# A fitted model's guesses (not first-principles results)

| Formula | Symmetry | System | Method | Remark | Result |
|---|---|---|---|---|---|
| amorphous Fe62B16Co5Hf17 | - | - | ML-r2SCAN | a learned potential made the glass | density 9.43 g cm⁻³ |
| Al3CuAs2Se2 | P-4m2, no. 115 | B incorporated on the Se sublattice | ML-HSE06 | further charges may be stable | (0/-1) level relative to the valence band maximum 0.48 eV |
| c-BN(110) contacted by Y3Si5 | - | - | ML-r2SCAN with HSE06 band edges | this method failed a lab check | Schottky barrier Φn 2.54 eV |
| AlSF | P-6m2, no. 187 | - | ML-r2SCAN+rVV10 | - | predicted band gap 2.69 eV |
| rubidium calcium indium fluoride Rb3Ca3InF12 | R-3, no. 148 | - | ML-r2SCAN | - | electron effective mass 0.70 m_0 |
| interface of InGaSb (In content 31.25%) with In0.125Al0.875As0.375Sb0.625 on a (001) Al0.0625Ga0.9375Sb substrate | - | - | ML-HSE06 + SOC | this method failed a lab check | CBO (second layer − the first layer) 0.41 eV |
| Sc2WB6 | P6/mmm | - | ML-r2SCAN | - | G 243 GPa |
| intermetallic Rh5SnAl | P4/mmm, no. 123 | - | ML-HSE06 | - | predicted band gap 0.00 eV |
| cesium magnesium hydride Cs4Mg3H10 | Cmce, no. 64 | vanadium incorporated on the Mg sublattice | ML-HSE06 | further charges may be stable | (+1/0) level relative to the valence band maximum 2.56 eV |
| magnesium beryllium telluride Mg3BeTe4 | I-42m, no. 121 | Li incorporated on the Be sublattice, in the growth regime where the defect forms most readily | ML-r2SCAN with HSE06 band edges | further charges may be stable | defect formation energy at mid-gap -0.07 eV |
| FeAlAs2O8 | I-4, no. 82 | - | ML-r2SCAN+U | - | K0 18.2 GPa |
| intermetallic CaYAgIn | F-43m, no. 216 | neutral Ag vacancy defect, silver chemical potential at its upper limit | ML-r2SCAN | - | formation enthalpy 0.79 eV |
| intermetallic Ta6NiRu | P4mm, no. 99 | - | ML-r2SCAN | - | G 84 GPa |
| Pb2ZrTiO6 | P4mm | Ag on Pb's site, in the growth that favours it most | ML-r2SCAN with HSE06 band edges | further charges may be stable | defect formation energy at mid-gap 0.49 eV |
| ordered MgTe0.2Se0.8 | I-4, no. 82 | - | ML-HSE06 | - | predicted band gap 3.40 eV |
| intermetallic Sr2CaBi2 | Cmc21, no. 36 | native Bi interstitial | ML-HSE06 | further charges may be stable | (0/-1) level relative to the valence band maximum 0.72 eV |
| C12H11BrO4S | P-1, no. 2 | - | ML-HSE06 | - | predicted band gap 4.06 eV |
| amorphous Ge91Ba5La4 oxide | - | - | ML-r2SCAN+rVV10 | a learned potential made the glass | density 4.06 g cm⁻³ |
| melt-quenched amorphous Ge0.93B0.07O0.882N0.722 | - | - | ML-r2SCAN+rVV10 | a learned potential made the glass | density 4.33 g cm⁻³ |
| lanthanum manganese zinc telluride LaMn2ZnTe3 | Cmme, no. 67 | 300 K | ML-r2SCAN+rVV10 | - | lattice thermal conductivity κl in the absence of isotopic disorder 1.13 W/(m K) |
| melt-quenched amorphous 59.5SiO2-37.9MgO-2.6Al2O3 (mol%) | - | - | ML-r2SCAN with HSE06's shift | a learned potential made the glass; this method failed a lab check | predicted Tauc band gap 6.09 eV |
| La2GaFe2SiNiPd | P1, no. 1 | - | ML-r2SCAN | - | G 32.1 GPa |
| CuMgGe3N5 | P21 | - | ML-r2SCAN | - | hole effective mass mp* 2.95 m_0 |
| B5As3Se3 | P2/c, no. 13 | (11-1) face | ML-r2SCAN+rVV10 | - | ionisation energy 5.27 eV |
| amorphous Si56Al44 oxide | - | - | ML-r2SCAN | a learned potential made the glass | E_form -2.98 eV atom⁻¹ |
| amorphous Si72Ta28 oxide | - | - | ML-r2SCAN | a learned potential made the glass | E_form -2.92 eV atom⁻¹ |
| LaRu2 on CdTe(001) | - | - | ML-r2SCAN with HSE06 band edges | this method failed a lab check | Schottky barrier Φn -0.13 eV |
| Cs2SiSb2 | Ibam, no. 72 | (143) face | ML-BEEF-vdW, on RPBE's structures | - | N adsorption energy (BEEF-vdW) 0.80 eV |
| amorphous C59H41 at 2.296 g/cm³ | - | - | ML-r2SCAN+rVV10 | a learned potential made the glass | E_form 0.24 eV atom⁻¹ |
| interface of CaHf0.25Sn0.75O3 with La0.5Bi0.5In0.5Y0.5O3 on a (001) PbZr0.25Hf0.75O3 substrate | - | - | an ML model of a dielectric-dependent hybrid + SOC | this method failed a lab check | VBO (first layer − the second layer) -1.32 eV |
| C4H7ClN2Rb2O4S | Imma, no. 74 | - | ML-r2SCAN+rVV10 | - | hole effective mass mp* 4.6 m_0 |
| strontium ruthenium lead oxide Sr10Ru3Pb6O30 | Pc, no. 7 | - | ML-r2SCAN | - | hole effective mass mp* 6.5 m_0 |